# Estimates from a network trained on simulations for materials that may not exist (not simulated directly)

a-(Ga<sub>2</sub>O<sub>3</sub>)<sub>0.59</sub>(B<sub>2</sub>O<sub>3</sub>)<sub>0.32</sub>(Al<sub>2</sub>O<sub>3</sub>)<sub>0.09</sub> / ML-r2SCAN+rVV10 (remark: a learned potential made the glass) / dens. 4.1 g/cm³
amorphous 37Al<sub>2</sub>O<sub>3</sub>·41.1HfO<sub>2</sub>·21.9MgO / ML-r2SCAN+rVV10 (remark: a learned potential made the glass) / dens. 5.5 g/cm³
amorphous 38.9Ga<sub>2</sub>O<sub>3</sub>·61.1SnO<sub>2</sub> / ML-r2SCAN+rVV10 (remark: a learned potential made the glass) / dens. 6.0 g/cm³
a-Si<sub>0.49</sub>B<sub>0.41</sub>Mg<sub>0.1</sub>O<sub>1.297</sub>N<sub>0.266</sub> / ML-r2SCAN+rVV10 (remark: a learned potential made the glass) / dens. 2.2 g/cm³